Q: What does ML-DFT-r2SCAN give for AgFeO2 [I-42d]?
A: The ε(0) is 13.

Q: What does ML-r²SCAN+U give for a (10-11)-oriented Co1 Nb1 O6 Sn1 surface [P-31m]?
A: The IP is 7.0 eV.

Q: What does ML-DFT-r2SCAN give for a (212)-oriented Rh1 Ru4 Sc5 surface [P4/mmm]?
A: The vacuum work function is 3.7 eV.

Q: What does ML-r²SCAN+rVV10 with HSE06 band edges give for monolayer BiOCl/PdBi₂ (remark: this method failed a lab check)?
A: The Schottky barrier height for electrons is -0.3 eV.

Task: estimate the ML-r²SCAN+U result for Al3 Mg1 Mn1 Na3 O8 [R-3m].
Answer: shear modulus 92 GPa

Q: What does an ML model of a dielectric-dependent hybrid + spin-orbit coupling give for β-Al0.25In0.25Ga1.5O3/β-Al1.5Ga0.5O3 on β-Ga2O3(001) (remark: this method failed a lab check)?
A: The CBO (second layer relative to the first layer) is 1.2 eV.

Q: What does ML-PBEsol + spin-orbit coupling give for In3 La1 Y5 [P6₃/mcm]?
A: The ρ(300 K) is 124 μΩ·cm.

Task: estimate the ML-r²SCAN+rVV10 result for Ca2 Se4 Sn1 Sr1 [R3m].
Answer: ε(0) 29

Q: What does ML-r²SCAN+U give for CoMnFeO6 [P-31c]?
A: The bulk modulus B0 is 201 GPa.

Task: estimate the ML-r²SCAN+rVV10 result for a film of Zn(0001) on GeO₂(0001) (quartz type) (remark: this method failed a lab check).
Answer: ideal work of separation 0.3 J m-2

Q: What does ML-r²SCAN+rVV10 give for MgCd2Te3 [Cmc21]?
A: The average LTC at room temperature excluding isotope scattering, from r2SCAN Boltzmann transport calculations is 3 W/m·K.

Q: What does ML-DFT-HSE06 give for C2 I9 La5 [P-1]?
A: The predicted bandgap is 1.7 eV.